# Surrogate-model predictions for real and hypothetical materials (not simulated directly)

P4₂/nmc Nb₄O₅(100) deposited on I4/m Ga₂Te₅(100) | ML-r2SCAN+rVV10 (remark: this method failed a lab check) | work of separation: 1.96 J/m²
P-3m1 Co₂AlSi₂(01-11) deposited on Fm-3m Mg₂Ge(111), lattice match 2 | ML-r2SCAN+rVV10 (remark: this method failed a lab check) | work of separation: 1.34 J/m²
Fd-3m SrPd₂(111) deposited on P6₃/mmc Ti₂GaC(0001) | ML-r2SCAN+rVV10 (remark: this method failed a lab check) | work of separation: 2.77 J/m²
Fd-3m C(110) deposited on Pm-3m SrZrO₃(110) | ML-r2SCAN+rVV10 (remark: this method failed a lab check) | work of separation: 1.96 J/m²
Cmcm NbB(001) on Fm-3m K2S(111) | ML-r2SCAN+rVV10 (remark: this method failed a lab check) | work of separation: 0.80 J/m²
Fm-3m Au(111) deposited on C2/c Li₃TaO₄(001) | ML-r2SCAN+rVV10 (remark: this method failed a lab check) | work of separation: 0.72 J/m²
P4₂/mnm IrO₂(100) deposited on Pca2₁ ZrO₂(110) | ML-r2SCAN+rVV10 (remark: this method failed a lab check) | work of separation: 2.23 J/m²
P4/nmm LaOBr(001) deposited on Fm-3m KF(100), lattice match 2 | ML-r2SCAN+rVV10 (remark: this method failed a lab check) | work of separation: 0.17 J/m²
P-31m BaSb₂O₆(11-20) deposited on Ima2 Sr₂In₂O₅(100) | ML-r2SCAN+rVV10 (remark: this method failed a lab check) | work of separation: 2.01 J/m²
P6₃/mmc C(0001) deposited on F-43m CdSe(110) | ML-r2SCAN+rVV10 (remark: this method failed a lab check) | work of separation: 0.23 J/m²
I4₁md NbAs(101) deposited on Pm-3m CsPbF₃(100) | ML-r2SCAN+rVV10 (remark: this method failed a lab check) | work of separation: 0.95 J/m²
Pm-3n V₃Sn(111) deposited on F-43m InSb(110) | ML-r2SCAN+rVV10 (remark: this method failed a lab check) | work of separation: 2.46 J/m²
P2₁/m In₆S₇(001) deposited on P2/c InTaO₄(010) | ML-r2SCAN+rVV10 (remark: this method failed a lab check) | work of separation: 0.68 J/m²
Fm-3m HoTe(100) deposited on I4/mcm Ta₅Si₃(110) | ML-r2SCAN+rVV10 (remark: this method failed a lab check) | work of separation: 2.16 J/m²
P-3m1 SiTe2(0001) on Fdd2 Ag2O3(010) | ML-r2SCAN+rVV10 (remark: this method failed a lab check) | work of separation: 2.20 J/m²
P-6m2 MoC(10-11) deposited on Fd-3m La₂Hf₂O₇(110) | ML-r2SCAN+rVV10 (remark: this method failed a lab check) | work of separation: 1.22 J/m²